crystal	functional	remark	mass per unit volume [g cm⁻³]
amorphous Si80Al20 oxynitride with 66% N	ML-r2SCAN+rVV10	a learned potential made the glass	2.92
amorphous Ag–Si (81 at.% Ag and 19 at.% Si)	ML-r2SCAN+rVV10	a learned potential made the glass	8.41
amorphous Sn0.42Zn0.31Ge0.24In0.03Ox	ML-r2SCAN+rVV10	a learned potential made the glass	5.84
amorphous indium zinc gallium oxide (In0.75Zn0.18Ga0.07O1.41)	ML-r2SCAN+rVV10	a learned potential made the glass	6.62
amorphous ZnAlSiOx (Zn:Al:Si = 79:16:5)	ML-r2SCAN+rVV10	a learned potential made the glass	4.87
amorphous Co65Si25P10 oxide	ML-r2SCAN+rVV10	a learned potential made the glass	3.96
amorphous Ta77Zr23 oxide	ML-r2SCAN+rVV10	a learned potential made the glass	7.19
amorphous Si0.49P0.33Al0.18Ox	ML-r2SCAN+rVV10	a learned potential made the glass	2.33
amorphous Zn0.69Ti0.31Ox	ML-r2SCAN+rVV10	a learned potential made the glass	5.04
amorphous Sb31Ge48Te21	ML-r2SCAN+rVV10	a learned potential made the glass	5.69
amorphous Na-Ca-O-N (cation ratio Na:Ca = 54:46, N/(N+O) = 0.26)	ML-r2SCAN+rVV10	a learned potential made the glass	2.78
amorphous Na0.58Lu0.42Ox	ML-r2SCAN+rVV10	a learned potential made the glass	5.94
amorphous Mo82Te18 oxide	ML-r2SCAN+rVV10	a learned potential made the glass	4.90
amorphous hafnium germanium oxide (Ge/(Hf+Ge) = 0.14)	ML-r2SCAN+rVV10	a learned potential made the glass	8.78
amorphous Zr53Al27Hf20 oxide	ML-r2SCAN+rVV10	a learned potential made the glass	5.88
amorphous As54Li26B20 oxide	ML-r2SCAN+rVV10	a learned potential made the glass	3.59